This document contains no calculations or measurements, only machine-learned estimates of what each named method would give. Some random noise has been added.

The short answer is that the surrogate r2SCAN relaxed work of separation (impurity left on the energetically preferred surface) for Pt(001) on Li-ended γ-LiAlO2-type LiAlO2(101) with 12.8 atoms of Cl per square nanometre where the two meet (remark: not checked against measurements) is 0.82 J/m2.
Based on surrogate HSE06, the neutral-pair binding energy for the nearest-neighbour pair of Li occupying one Ge site and Na at an interstitial site in rutile GeO2 is estimated at about 4.9 eV.
For the Ir(111)/RuB2(110) (ruthenium diboride structure) interface after the addition of 4.6e14 Zr atoms per square centimetre (remark: this method has passed no lab check, and failed one on pairs that react), surrogate r2SCAN+rVV10 gives the relaxed separation work as 3.97 J/m2.
Density functional theory with surrogate r2SCAN+rVV10 puts the impurity-modified work of separation for Ce(001) on Zr-ended aluminium diboride-type ZrB2(0001) with 0.50 ML of N where the two meet (remark: this method has passed no lab check, and failed one on pairs that react) at 3.23 J/m².
Surrogate r2SCAN | Bi(0001) deposited over an amount of F equivalent to 1 ML on Mo-ended MoB2(0001) (rhombohedral MoB2 structure) (remark: not checked against measurements) | work of separation | 0.6 J/m2
In the surrogate r2SCAN description of an extra Nb atom between lattice sites at the junction of TaSi2 and Ge(110) (remark: an idealized interface), the interfacial segregation energy (energy at the preferred interface site, taking the semiconductor interior as zero) is -3.1 eV.
We report the surrogate HSE06 pair binding energy for a pair of adjacent defects in SiGe (F-43m) comprising the Au_i defect and an extra Ta atom between lattice sites (remark: all defects neutral) as 0.8 eV.
This section concerns the C-on-Si substitution at the interface between YSb and Si(001) (remark: an idealized interface), whose segregation energy (dopant energy at the best interface site minus that inside the semiconductor) in surrogate r2SCAN is -0.6 eV.
